ML-DFT-HSE06 gives trigonal GdGeO6Sb (space group P312, trigonal) a predicted band gap of 5.43 eV.

ML-DFT-HSE06 gives monoclinic Al2Ba3FeO24V6 (space group Pm, monoclinic) a predicted band gap of 2.15 eV.

ML-DFT-HSE06 gives La3RhO6 (space group P21/c) a predicted band gap of 3.41 eV.

ML-DFT-HSE06 gives GdSc3Ti4O14 (space group C2/c) a predicted band gap of 4.57 eV.